orthorhombic SnSb (space group Pnma, No. 62)
functional: ML-r2SCAN
bulk resistivity at room temperature: 25.4 uOhm cm

trigonal TiV3Ga2N2 (space group P3m1, No. 156)
functional: ML-r2SCAN
bulk resistivity at room temperature: 47 uOhm cm